Predictions of a model fitted to DFT for real and hypothetical materials (not first-principles results):

According to ML-r2SCAN+rVV10 with HSE06 band edges, P6₃/mmc PtSn(10-10)/P-62m CaP(10-10) (remark: this method failed a lab check) has an electron injection barrier of 0.53 eV.
At the ML-r2SCAN+rVV10 with HSE06 band edges level, P-62m Pd₂Si(0001)/P2₁/m PbTi₃O₇(001) (remark: this method failed a lab check) shows an electron injection barrier of 0.78 eV.
At the ML-r2SCAN+rVV10 with HSE06 band edges level, P-3m1 TiTe2(0001) on P4/nmm BiOCl(001) (remark: this method failed a lab check) shows an electron injection barrier of 0.28 eV.
At the ML-r2SCAN+rVV10 with HSE06 band edges level, Pm-3m Cu₃Au(110)/P6₃/mmc WSe₂(0001) (remark: this method failed a lab check) shows an electron injection barrier of 0.48 eV.
According to ML-r2SCAN+rVV10 with HSE06 band edges, Fm-3m Pt(100)/P2₁/c GeS₂(001) (remark: this method failed a lab check) has an electron injection barrier of 1.66 eV.
At the ML-r2SCAN+rVV10 with HSE06 band edges level, Cmcm YSi(111)/Cmcm Ca₃VN₃(001) (remark: this method failed a lab check) shows an electron injection barrier of 0.52 eV.
According to ML-r2SCAN+rVV10 with HSE06 band edges, P6₃/mmc Co(0001)/Fm-3m Li₂S(111) (remark: this method failed a lab check) has an electron injection barrier of 1.71 eV.
At the ML-r2SCAN+rVV10 with HSE06 band edges level, Fm-3m TiN(100)/Pbcn CaNb₂O₆(100) (remark: this method failed a lab check) shows an electron injection barrier of 1.38 eV.
At the ML-r2SCAN+rVV10 with HSE06 band edges level, Pm-3m SrMg(110)/Pnma Ca₂Sn(001) (remark: this method failed a lab check) shows an electron injection barrier of 0.34 eV.
According to ML-r2SCAN+rVV10 with HSE06 band edges, P4/mmm MnIr(112) on I4/mmm Ca2ZnN2(001) (remark: this method failed a lab check) has an electron injection barrier of 0.64 eV.
At the ML-r2SCAN+rVV10 with HSE06 band edges level, Fddd TiSi₂(111)/F-43m BN(110), fit 2 (remark: this method failed a lab check) shows an electron injection barrier of 2.59 eV.
According to ML-r2SCAN+rVV10 with HSE06 band edges, P63/mmc Zr2InN(0001) on Immm K2PtS2(011) (remark: this method failed a lab check) has an electron injection barrier of 0.39 eV.